Machine-learning estimates, not calculations

compound, symmetry, case, theory, remark, result
bixbyite In2O3, Ia-3, Lu on In's site next to interstitial Mn, surrogate HSE06, -, association energy for neutral pair from neutral constituents (positive means attraction) 0.06 eV
wurtzite beryllium oxide, P63mc, cadmium–copper defect pair (Cd_Be–Cu_Be), surrogate HSE06, -, association energy for neutral pair from neutral constituents (positive means attraction) 0.22 eV
4H-silicon carbide, -, "interstitial vanadium diffusion, 3+ charge state", surrogate r2SCAN, -, migration barrier 2.86 eV
sinoite (disilicon dinitride oxide), -, carbon–gallium defect pair (C_N–Ga_N), surrogate HSE06, -, association energy for C_N^{0} + Ga_N^{0} -> (C_N-Ga_N)^{0} (positive means attraction) 1.06 eV
garnet YAG, -, "interstitial palladium diffusion, 2+ charge state", ML-estimated r2SCAN, -, migration barrier 0.92 eV
zinc-blende Si0.5Ge0.5, F-43m, "arsenic–palladium defect pair (As_Si–Pd_Si), ordered alloy", ML-estimated HSE06, -, "association energy for p-type limit, E_F = E_v (positive means attraction) -0.03 eV"
α-quartz SiO2, P3221, Mg on Si's site next to interstitial Na, ML-estimated HSE06, shallow levels aren't counted, (+/0) charge transition level above the VBM 1.46 eV
alpha-quartz germanium dioxide, -, cadmium–vacancy defect pair (Cd_Ge–Va_O), ML-predicted HSE06, -, association energy for Cd_Ge^{-} + Va_O^{0} -> (Cd_Ge-Va_O)^{-} (positive means attraction) 2.49 eV
gallium arsenide, -, calcium–nitrogen defect pair (Ca_Ga–N_As), ML-predicted HSE06, -, association energy for Ca_Ga^{-} + N_As^{0} -> (Ca_Ga-N_As)^{-} (positive means attraction) 0.89 eV
wurtzite AlN, P63mc, Cd on Al's site next to Ge on Al's site, ML-predicted HSE06, -, association energy for Cd_Al^{0} + Ge_Al^{+} -> (Cd_Al-Ge_Al)^{+} (positive means attraction) 0.13 eV
romarchite (tin monoxide), -, hafnium–tungsten defect pair (Hf_Sn–W_Sn), estimated HSE06, shallow levels aren't counted, (+/0) charge transition level above the VBM 0.52 eV
monoclinic zirconia, -, magnesium–lithium defect pair (Mg_Zr–Li_i), surrogate HSE06, -, association energy for Mg_Zr^{0} + Li_i^{+} -> (Mg_Zr-Li_i)^{+} (positive means attraction) 0.53 eV
wurtzite GaN, P63mc, Ca on Ga's site next to interstitial N, ML-HSE06, shallow levels aren't counted, (+/0) charge transition level below the CBM 2.24 eV
CaF2, Fm-3m, "Pt migration by the interstitial mechanism, fluorite-type, charge +2", ML-predicted r2SCAN, -, migration barrier 2.07 eV
rutile (titanium dioxide), -, magnesium–niobium defect pair (Mg_Ti–Nb_Ti), estimated HSE06, -, association energy for Mg_Ti^{2-} + Nb_Ti^{+} -> (Mg_Ti-Nb_Ti)^{-} (positive means attraction) 0.12 eV
cubic yttrium oxide, Ia-3, tellurium–vacancy defect pair (Te_O–Va_Y), ML-estimated HSE06, shallow levels aren't counted, (+/-) charge transition level above the VBM 2.22 eV